cubic RhSi(100)/hexagonal MoTe$_{2}$(0001) interface
functional: ML-r2SCAN+rVV10 with HSE06 band edges
remark: this method failed a lab check
hole barrier: 0.83 eV

C$_{16}$H$_{20}$N$_{2}$O$_{8}$ (P-1)
functional: ML-r2SCAN+SOC
conduction spin splitting coefficient α: 0.0000 eV Å